Machine-learning estimates for possibly hypothetical materials.

cubic MgPd(110)/hexagonal Ti₃Se₄(101̄0) interface by ML-r2SCAN+rVV10 (remark: this method failed a lab check) => work of separation (WoS) 1.48 J/m^2
tetragonal PbTiO₃(210)/rhombohedral Sr₃V₂O₈(011̄2) interface by ML-r2SCAN+rVV10 (remark: this method failed a lab check) => work of separation (WoS) 1.40 J/m^2
monoclinic Hf₂Te(001)/trigonal SiO₂(101̄0) interface by ML-r2SCAN+rVV10 (remark: this method failed a lab check) => work of separation (WoS) 1.91 J/m^2
rhombohedral CaPdF₆(011̄2)/orthorhombic AlTaO₄(010) interface by ML-r2SCAN+rVV10 (remark: this method failed a lab check) => work of separation (WoS) 0.90 J/m^2
Fm-3m Au(111) on P42/nmc Zn3P2(101) by ML-r2SCAN+rVV10 (remark: this method failed a lab check) => work of separation (WoS) 1.37 J/m^2
orthorhombic SrZrO₃(001)/rhombohedral BaSiF₆(101̄0) interface by ML-r2SCAN+rVV10 (remark: this method failed a lab check) => work of separation (WoS) 0.84 J/m^2
trigonal HfS₂(0001)/hexagonal Sr₃GaN₃(0001) interface by ML-r2SCAN+rVV10 (remark: this method failed a lab check) => work of separation (WoS) 0.56 J/m^2
tetragonal Cs₂HgO₂(101)/tetragonal WO₃(001) interface by ML-r2SCAN+rVV10 (remark: this method failed a lab check) => work of separation (WoS) 0.37 J/m^2
monoclinic Ni₃Sn₄(001)/tetragonal Na₃PaF₈(001) interface by ML-r2SCAN+rVV10 (remark: this method failed a lab check) => work of separation (WoS) 0.32 J/m^2
cubic LaSe(100)/orthorhombic Zn₂SnO₄(100) [spinel (110)] interface by ML-r2SCAN+rVV10 (remark: this method failed a lab check) => work of separation (WoS) 2.37 J/m^2
rhombohedral RhF₃(011̄2)/tetragonal CaO₂(001) interface by ML-r2SCAN+rVV10 (remark: this method failed a lab check) => work of separation (WoS) 0.86 J/m^2
cubic BN(110)/hexagonal BeO(112̄0) interface by ML-r2SCAN+rVV10 (remark: this method failed a lab check) => work of separation (WoS) 0.70 J/m^2
rhombohedral Ni₃Se₂(011̄2)/hexagonal SrIn₂P₂(101̄0) interface by ML-r2SCAN+rVV10 (remark: this method failed a lab check) => work of separation (WoS) 0.81 J/m^2
cubic Pd(100)/hexagonal Pm(0001) interface by ML-r2SCAN+rVV10 (remark: this method failed a lab check) => work of separation (WoS) 4.50 J/m^2
cubic Nb₃Pt(111)/tetragonal In(110) interface by ML-r2SCAN+rVV10 (remark: this method failed a lab check) => work of separation (WoS) 2.93 J/m^2
I4/mmm In(101) on Fm-3m SrO(100) by ML-r2SCAN+rVV10 (remark: this method failed a lab check) => work of separation (WoS) 0.66 J/m^2